## Ba3Pd2Ag4 (#12)
ML-r²SCAN results
interband ε_2 at 3 eV: 7.6

## Al4Pt2Cu3 (#70)
ML-r²SCAN results
interband ε_2 at 3 eV: 12

## ErTa3Ge3Rh2 (#187)
ML-r²SCAN results
interband ε_2 at 3 eV: 17

## EuAg3 (#221)
ML-r²SCAN results
interband ε_2 at 3 eV: 4.0

## MgPdAs2 (#129)
ML-r²SCAN results
interband ε_2 at 3 eV: 7.6

## Rh2BAs (#31)
ML-r²SCAN results
interband ε_2 at 3 eV: 17

## LaTaZn2Ga (#123)
ML-r²SCAN results
interband ε_2 at 3 eV: 13

## Y2CrAg2Hg2Pd7 (P1)
ML-r²SCAN results
interband ε_2 at 3 eV: 13

## W5AuBi (#156)
ML-r²SCAN results
interband ε_2 at 3 eV: 21

## Sn6RuRh2Pt (#146)
ML-r²SCAN results
interband ε_2 at 3 eV: 17

## Pd7CdSb2P2 (F222)
ML-r²SCAN results
interband ε_2 at 3 eV: 11

## NCaSn2 (#63)
ML-r²SCAN results
interband ε_2 at 3 eV: 12